Rough figures, taken from calculations and perturbed at random.

Evaluating the segregation energy (from the interior of InP) for substitutional Bi on the As or P site at the In0.5Ga0.5As/InP(001) heterointerface (1.43×10¹⁴/cm²) with approximate HSE06 hybrid DFT gives about -0.2 eV.
We consider interstitial Li at the Ge/Si0.25Ge0.75(001) interface (1.59×10¹⁴/cm²) (remark: the alloy is an ordered stand-in), for which the approximate HSE06 hybrid DFT segregation energy (from the interior of Si0.25Ge0.75) is 0.05 eV.
In this work, the segregation energy (from the interior of Si0.75Ge0.25) for Si0.75Ge0.25 on (110) Si with Sn substitution for either Ge or Si at the interface (1.19×10¹⁴/cm²) (remark: the alloy is an ordered stand-in) at the approximate HSE06 hybrid DFT level is about 0.0 eV.
Our approximate r2SCAN meta-GGA estimate of the segregation energy (from the interior of Si) for interstitial lithium at the interface of germanium grown on (110)-oriented silicon (0.8×10¹⁴/cm²) is about -0.1 eV.
At the approximate r2SCAN meta-GGA level, the segregation energy (from the interior of Si0.25Ge0.75) for Sn in place of Ge or Si at the interface of Ge on Si0.25Ge0.75(001) (1.59×10¹⁴ per cm²) (remark: the alloy is an ordered stand-in) is -0.08 eV.
Our approximate r2SCAN meta-GGA estimate of the segregation energy (from the interior of Ge) for substitutional Si on the Ge site at the GaAs/Ge(110) interface (1.46×10¹⁴/cm²) is about 0.0 eV.
Method: approximate r2SCAN meta-GGA; property: segregation energy (from the interior of Si0.25Ge0.75); structure: As in place of Ge or Si at the interface of Ge on Si0.25Ge0.75(001) (0.79×10¹⁴ per cm²) (remark: the alloy is an ordered stand-in); value: -0.01 eV.
For substitutional In on the Al or Ga site at the AlN/GaN(0001) heterointerface (2.85×10¹⁴/cm²), the segregation energy (from the interior of AlN) at the approximate HSE06 hybrid DFT level of theory is -0.02 eV.
According to approximate r2SCAN meta-GGA, the segregation energy (from the interior of Si) for Be in place of Ge or Si at the interface of Si0.5Ge0.5 on Si(001) (1.69×10¹⁴ per cm²) (remark: the alloy is an ordered stand-in) equals -0.51 eV.
Approximate r2SCAN meta-GGA | bismuth substituted for arsenic at the interface of Al0.5Ga0.5As grown on GaAs(001) (1.56×10¹⁴/cm²) | segregation energy (from the interior of GaAs) | 0.02 eV
Using approximate HSE06 hybrid DFT, we find that the segregation energy (from the interior of GaAs) for substitutional Sc on the Al or Ga site at the Al0.25Ga0.75As/GaAs(001) heterointerface (1.56×10¹⁴/cm²) is 0.0 eV.
The approximate r2SCAN meta-GGA functional places the segregation energy (from the interior of GaAs) for substitutional Sc on the Al or Ga site at the Al0.5Ga0.5As/GaAs(001) heterointerface (1.56×10¹⁴/cm²) at -0.1 eV.
Entry for bismuth substituted for arsenic at the interface of In0.5Al0.5As grown on In0.5Ga0.5As(001) (1.44×10¹⁴/cm²): approximate HSE06 hybrid DFT segregation energy (from the interior of In0.5Ga0.5As) = about 0.02 eV.
For Si0.5Ge0.5 on (001) Si with Se substitution for either Ge or Si at the interface (1.69×10¹⁴/cm²) (remark: the alloy is an ordered stand-in), the approximate r2SCAN meta-GGA segregation energy (from the interior of Si) is 0.02 eV.
As for substitutional Fe on the Ga or In site at the In0.5Ga0.5As/InP(001) heterointerface (1.43×10¹⁴/cm²), the segregation energy (from the interior of InP) with approximate r2SCAN meta-GGA comes out at 0.0 eV.
Using approximate r2SCAN meta-GGA, we find that the segregation energy (from the interior of GaSb) for nitrogen substituted for antimony at the interface of InAs grown on GaSb(001) (0.66×10¹⁴/cm²) is -0.4 eV.
Going by approximate r2SCAN meta-GGA, the segregation energy (from the interior of Si) for Si0.5Ge0.5 on (110) Si with Al substitution for either Ge or Si at the interface (0.6×10¹⁴/cm²) (remark: the alloy is an ordered stand-in) should be about -0.35 eV.
Evaluating the segregation energy (from the interior of Si) for Si0.75Ge0.25 on (110) Si with Zn substitution for either Ge or Si at the interface (1.19×10¹⁴/cm²) (remark: the alloy is an ordered stand-in) with approximate r2SCAN meta-GGA gives -0.21 eV.
